Surrogate-model predictions

compound, space group, case, functional, remark, result
monoclinic HfO2, P21/c, Al on Hf's site next to interstitial Cu, estimated HSE06, shallow levels aren't counted, (+2/+1) CTL below the CBM 4.88 eV
hexagonal lanthanum oxide, P-3m1, defect pair of a Cl interstitial and a substitutional N impurity at the O site, ML-estimated HSE06, shallow levels aren't counted, donor ionization energy (+1/0) 3.15 eV
θ-Al2O3, C2/m, As on Al's site next to Si on Al's site, estimated HSE06, shallow levels aren't counted, (+3/+2) CTL below the CBM 4 eV